amorphous Lu0.7Al0.3O0.91N0.39/single-layer WSe2 insulator-semiconductor interface by ML-r2SCAN with hybrid band edges (remark: a learned potential made the glass; this method failed a lab check) => electron barrier 2.06 eV
amorphous B0.6Ga0.4O1.5 on GaAs by ML-r2SCAN with hybrid band edges (remark: a learned potential made the glass; this method failed a lab check) => electron barrier 1.86 eV
amorphous Be0.7La0.3O0.84N0.21/4H-SiC insulator-semiconductor interface by ML-r2SCAN with hybrid band edges (remark: a learned potential made the glass; this method failed a lab check) => electron barrier 0.66 eV
amorphous B0.8Lu0.2O1.5/GaN insulator-semiconductor interface by ML-r2SCAN with hybrid band edges (remark: a learned potential made the glass; this method failed a lab check) => electron barrier 3.84 eV
amorphous Sr0.9Ti0.1O1.1/single-layer MoS2 insulator-semiconductor interface by ML-r2SCAN with hybrid band edges (remark: a learned potential made the glass; this method failed a lab check) => electron barrier 3.12 eV
amorphous P0.6Y0.4O2.1/GaN insulator-semiconductor interface by ML-r2SCAN with hybrid band edges (remark: a learned potential made the glass; this method failed a lab check) => electron barrier 3.81 eV
amorphous Ta0.6Al0.4O2.3/GaSb insulator-semiconductor interface by ML-r2SCAN with hybrid band edges (remark: a learned potential made the glass; this method failed a lab check) => electron barrier 1.70 eV
amorphous Ca0.9Ti0.1O1.1/Si insulator-semiconductor interface by ML-r2SCAN with hybrid band edges (remark: a learned potential made the glass; this method failed a lab check) => electron barrier 1.24 eV
amorphous Pd0.7Al0.3O1.85/GaAs insulator-semiconductor interface by ML-r2SCAN with hybrid band edges (remark: a learned potential made the glass; this method failed a lab check) => electron barrier 0.47 eV
amorphous Y0.9Si0.1O1.55/Si insulator-semiconductor interface by ML-r2SCAN with hybrid band edges (remark: a learned potential made the glass; this method failed a lab check) => electron barrier 1.82 eV
amorphous Pr2O3/4H-SiC insulator-semiconductor interface by ML-r2SCAN with hybrid band edges (remark: a learned potential made the glass; this method failed a lab check; 4f levels left out) => electron barrier -0.29 eV
amorphous GaScO3/InAs insulator-semiconductor interface by ML-r2SCAN with hybrid band edges (remark: a learned potential made the glass; this method failed a lab check) => electron barrier 2.53 eV
amorphous Ho0.8Zr0.2O1.37N0.15/4H-SiC insulator-semiconductor interface by ML-r2SCAN with hybrid band edges (remark: a learned potential made the glass; this method failed a lab check; 4f levels left out) => electron barrier 0.06 eV
amorphous Al0.7Zr0.3O1.65/AlGaAs2 insulator-semiconductor interface by ML-r2SCAN with hybrid band edges (remark: a learned potential made the glass; this method failed a lab check) => electron barrier 1.38 eV
amorphous Sn0.7Ga0.3O1.85/GaN insulator-semiconductor interface by ML-r2SCAN with hybrid band edges (remark: a learned potential made the glass; this method failed a lab check) => electron barrier -0.96 eV
amorphous Al0.8B0.2O1.29N0.14/AlGaAs2 insulator-semiconductor interface by ML-r2SCAN with hybrid band edges (remark: a learned potential made the glass; this method failed a lab check) => electron barrier 1.63 eV
amorphous SiO1.22N0.52/AlGaAs2 insulator-semiconductor interface by ML-r2SCAN with hybrid band edges (remark: a learned potential made the glass; this method failed a lab check) => electron barrier 2.47 eV
amorphous Ho0.6Al0.4O1.5/single-layer MoS2 insulator-semiconductor interface by ML-r2SCAN with hybrid band edges (remark: a learned potential made the glass; this method failed a lab check; 4f levels left out) => electron barrier 3.22 eV
amorphous La0.9Hf0.1O1.13N0.28 on monolayer WSe2 by ML-r2SCAN with hybrid band edges (remark: a learned potential made the glass; this method failed a lab check) => electron barrier 2.44 eV
amorphous Sc0.6La0.4O0.91N0.39/GaN insulator-semiconductor interface by ML-r2SCAN with hybrid band edges (remark: a learned potential made the glass; this method failed a lab check) => electron barrier 1.06 eV
amorphous Ga0.5Si0.5O1.07N0.46/Ge insulator-semiconductor interface by ML-r2SCAN with hybrid band edges (remark: a learned potential made the glass; this method failed a lab check) => electron barrier 1.88 eV
amorphous Si0.7Hf0.3O1.22N0.52 on Si by ML-r2SCAN with hybrid band edges (remark: a learned potential made the glass; this method failed a lab check) => electron barrier 1.85 eV
amorphous Tm2Ti2O7/Ge insulator-semiconductor interface by ML-r2SCAN with hybrid band edges (remark: a learned potential made the glass; this method failed a lab check; 4f levels left out) => electron barrier 1.87 eV
amorphous Al2Hf2O7/InP insulator-semiconductor interface by ML-r2SCAN with hybrid band edges (remark: a learned potential made the glass; this method failed a lab check) => electron barrier 2.89 eV
amorphous Be0.7Mg0.3O1.3/InGaAs2 insulator-semiconductor interface by ML-r2SCAN with hybrid band edges (remark: a learned potential made the glass; this method failed a lab check) => electron barrier 3.58 eV
amorphous Sc0.9Y0.1O1.29N0.14/GaN insulator-semiconductor interface by ML-r2SCAN with hybrid band edges (remark: a learned potential made the glass; this method failed a lab check) => electron barrier 1.50 eV
amorphous Al0.9Sc0.1O1.5/GaN insulator-semiconductor interface by ML-r2SCAN with hybrid band edges (remark: a learned potential made the glass; this method failed a lab check) => electron barrier 2.54 eV
amorphous Nb0.8Ti0.2O1.46N0.63/Ge insulator-semiconductor interface by ML-r2SCAN with hybrid band edges (remark: a learned potential made the glass; this method failed a lab check) => electron barrier 0.66 eV
amorphous Nb2O5/Si insulator-semiconductor interface by ML-r2SCAN with hybrid band edges (remark: a learned potential made the glass; this method failed a lab check) => electron barrier 0.17 eV
amorphous Zr0.9N0.1O1.95/4H-SiC insulator-semiconductor interface by ML-r2SCAN with hybrid band edges (remark: a learned potential made the glass; this method failed a lab check) => electron barrier 0.22 eV
amorphous Ti0.9Al0.1O1.95/Si3Ge insulator-semiconductor interface by ML-r2SCAN with hybrid band edges (remark: a learned potential made the glass; this method failed a lab check) => electron barrier 0.33 eV
amorphous Ca0.7Al0.3O1.15/GaN insulator-semiconductor interface by ML-r2SCAN with hybrid band edges (remark: a learned potential made the glass; this method failed a lab check) => electron barrier 1.54 eV